formula; symmetry; functional; reflectance below the gap
BaMnMo2O8; R-3; ML-r2SCAN+U and HSE06; 0.093
ZnMoF6; R-3; ML-HSE06; 0.0464
K2Ge3O3N3H; Cmcm; ML-r²SCAN; 0.077
RuOCl2; Immm; ML-r2SCAN+rVV10 and HSE06; 0.324
Rb2KUF6; P21/c; ML-r2SCAN+U and HSE06; 0.0342
AlVF6; R-3; ML-r2SCAN+U and HSE06; 0.0360
SrZnH4; Cmc21; ML-HSE06; 0.113
RbMnO4; Pnma; ML-HSE06; 0.0594
SrMn(SO4)2; R-3; ML-r2SCAN+U and HSE06; 0.0599
Ca7Cu8NiO16; Amm2; ML-r2SCAN+U+rVV10 and HSE06; 0.136
Ag2Ga2Se3O; C2; ML-r²SCAN; 0.206
SrNiHf2O6; Imm2; ML-r²SCAN; 0.126
Sr2CPdO6; R-3; ML-PBEsol+U; 0.210
Sr2(PO4)Mn; Cmmm; ML-HSE06; 0.092
CaNi2(PO4)2; C2/c; ML-HSE06; 0.072
Li2Ag2ZnF6; C2/m; ML-HSE06; 0.0504